Machine-learning estimates, not calculations

Within ML-estimated r²SCAN+rVV10, P3121 IrGe4(10-11) on Cmcm BaPd(111) is found to have a work of separation (WoS) of 1.75 J m⁻².

Within ML-estimated r²SCAN+rVV10, P-4m2 InGaSb2(001) [zincblende (100)] with a F-43m SiC(100) overlayer is found to have a work of separation (WoS) of 2.56 J m⁻².

Pm-3m Cu3Au(100) on Fm-3m Ca(100) was studied in ML-estimated r²SCAN+rVV10, where its work of separation (WoS) equals 2.2 J m⁻².

Within ML-estimated r²SCAN+rVV10, Fm-3m ThSe(100) on I41/amd Mo2N(001) is found to have a work of separation (WoS) of 2.31 J m⁻².

Within ML-estimated r²SCAN+rVV10, a Sr(111)/anti-CdI2-structured Nb2C(01−12) stack (remark: this method has passed no lab check, and failed one on pairs that react) is found to have an interfacial cleavage energy of 1.79 J m⁻².

R-3m Bi2Te2Se(0001) with a P63/mmc NiSb(10-10) overlayer was studied in ML-estimated r²SCAN+rVV10 (remark: this method failed a lab check: work of separation), where its work of separation (WoS) equals 0.34 J m⁻².

Within ML-estimated r²SCAN+rVV10, P213 RhSi(110) with an I4/mcm Zr2Ni(110) overlayer is found to have a work of separation (WoS) of 4.07 J m⁻².

P-3m1 Ag2BaS2(0001) with a Fm-3m MgO(100) overlayer was studied in ML-estimated r²SCAN+rVV10, where its work of separation (WoS) equals 0.61 J m⁻².

F-43m SiC(110) with a Fm-3m LaTe(100) overlayer was studied in ML-estimated r²SCAN+rVV10 (remark: this method failed a lab check: work of separation), where its work of separation (WoS) equals 2.17 J m⁻².

Within ML-estimated r²SCAN+rVV10, R-3m Bi2Te3(0001) with a Pm-3n Nb3Te(111) overlayer (remark: this method failed a lab check: work of separation) is found to have a work of separation (WoS) of 2.11 J m⁻².

F-43m ZnSe(100) with a Pnma SrSnO3(010) overlayer was studied in ML-estimated r²SCAN+rVV10, where its work of separation (WoS) equals 1.2 J m⁻².

C2/m TaSb2(20-1) with a R-3m HgIn(01-12) overlayer was studied in ML-estimated r²SCAN+rVV10, where its work of separation (WoS) equals 1.15 J m⁻².

Within ML-estimated r²SCAN+rVV10, Fm-3m ZrN(100) on P6/mmm YB2(11-20) is found to have a work of separation (WoS) of 2.03 J m⁻².

Within ML-estimated r²SCAN+rVV10, R-3m RbTbSe2(10-11) with a Fm-3m Cu(111) overlayer (remark: this method failed a lab check: work of separation) is found to have a work of separation (WoS) of 0.73 J m⁻².

F-43m BN(100) on Pnma CuSbS2(001) was studied in ML-estimated r²SCAN+rVV10, where its work of separation (WoS) equals 0.87 J m⁻².

Within ML-estimated r²SCAN+rVV10, P4/mbm Hf3Ge2(100) with a Fm-3m Al(100) overlayer is found to have a work of separation (WoS) of 2.91 J m⁻².

P42/nmc ZrO2(101) with a Pnma IrSi(010) overlayer was studied in ML-estimated r²SCAN+rVV10 (remark: this method failed a lab check: work of separation), where its work of separation (WoS) equals 1.93 J m⁻².

Pnma CoB(001) on R-3 MnTiO3(0001) was studied in ML-estimated r²SCAN+rVV10 (remark: this method failed a lab check: work of separation), where its work of separation (WoS) equals 1.73 J m⁻².

Pmmn Ag3Sn(021) with a P4/mmm NbIr(101) overlayer was studied in ML-estimated r²SCAN+rVV10, where its work of separation (WoS) equals 2.87 J m⁻².

Within ML-estimated r²SCAN+rVV10, Ama2 Sr2SnS4(010) with a Fd-3m Bi2Ir2O7(110) overlayer (remark: this method failed a lab check: work of separation) is found to have a work of separation (WoS) of 1.31 J m⁻².

Within ML-estimated r²SCAN+rVV10, Pnma TiB(001) on P-4m2 CdZnTe2(112) [zincblende (110)] (remark: this method failed a lab check: work of separation) is found to have a work of separation (WoS) of 2.03 J m⁻².

F-43m CdTe(110) with a P63/mmc Cd(0001) overlayer was studied in ML-estimated r²SCAN+rVV10 (remark: this method failed a lab check: work of separation), where its work of separation (WoS) equals 0.44 J m⁻².

Fddd Ag2SO4(001) with a P-3m1 Cs2PtC2(10-10) overlayer was studied in ML-estimated r²SCAN+rVV10, where its work of separation (WoS) equals 0.58 J m⁻².

Within ML-estimated r²SCAN+rVV10, Cmcm NbB(111) with a Pm-3m YPt3(100) overlayer is found to have a work of separation (WoS) of 4.76 J m⁻².

P-31m Li2ZrF6(20-21) on P42/mmc PtS(101) was studied in ML-estimated r²SCAN+rVV10, where its work of separation (WoS) equals 0.23 J m⁻².

Within ML-estimated r²SCAN+rVV10, P63/mmc Ti3Al(10-10) on Fd-3m LaPt2(111) is found to have a work of separation (WoS) of 3.44 J m⁻².

I-4 BAsO4(100) with a Fm-3m PbSe(100) overlayer was studied in ML-estimated r²SCAN+rVV10, where its work of separation (WoS) equals 0.29 J m⁻².

a Sr(001)/molybdenum disilicide-structured WSi2(001) stack was studied in ML-estimated r²SCAN+rVV10 (remark: this method has passed no lab check, and failed one on pairs that react), where its interfacial cleavage energy equals 2.16 J m⁻².

Pm-3m FeCo(110) with a Fm-3m VN(100) overlayer was studied in ML-estimated r²SCAN+rVV10, where its work of separation (WoS) equals 3.11 J m⁻².

P-6m2 InSe(0001) with an I4/mcm AgAuF4(112) overlayer was studied in ML-estimated r²SCAN+rVV10, where its work of separation (WoS) equals 0.3 J m⁻².

Within ML-estimated r²SCAN+rVV10, Pm-3m TiTc(100) with a Fm-3m Ni(100) overlayer is found to have a work of separation (WoS) of 4.61 J m⁻².

a Fe(110)/wurtzite-structured AlN(11−20) stack was studied in ML-estimated r²SCAN+rVV10 (remark: this method failed its lab check), where its interfacial cleavage energy equals 2.57 J m⁻².